Surrogate-model predictions

We ran surrogate r2SCAN+rVV10 on a film of Cd(10-11) (P6_3/mmc) on Co2MnSi(110) (Fm-3m) and found that its work of separation is 2.23 J/m². When a film of GaS(0001) (P6_3/mmc) on ScPdSb(100) (F-43m) is calculated with surrogate r2SCAN+rVV10, the work of separation is 0.52 J/m².